Surrogate-model predictions

formula & theory & remark & work of separation W_sep [J m⁻²] \\
\hline
hexagonal strontium(0001) on top of post-perovskite CaPtO3(010) & estimated r²SCAN+rVV10 & this method failed a lab check: work of separation & 4.8 \\
cubic Laves phase LuIr2(100) on top of cubic potassium bromide (100) & estimated r²SCAN+rVV10 & this method failed a lab check: work of separation & 0.6 \\
cubic LaPd3(100) on top of triclinic Nb2Se9(001) & estimated r²SCAN+rVV10 & this method failed a lab check: work of separation & 2.3 \\
rhombohedral LiPb(11-20) on top of monoclinic arsenic triselenide (010) & estimated r²SCAN+rVV10 & this method failed a lab check: work of separation & 0.5 \\
Pmmn TaNi3(010) on P63/mmc Pm(0001) & estimated r²SCAN+rVV10 & - & 3.8 \\
tetragonal CdZnTe2(100) [zincblende (110)] on top of rhombohedral boron subarsenide (10-11) & estimated r²SCAN+rVV10 & - & 1.4 \\
orthorhombic Cu3Sn(001) on top of fcc copper(100) & estimated r²SCAN+rVV10 & - & 2.5 \\
cubic tantalum carbide (100) on top of tetragonal SrNb4O6(001) & estimated r²SCAN+rVV10 & - & 1.3 \\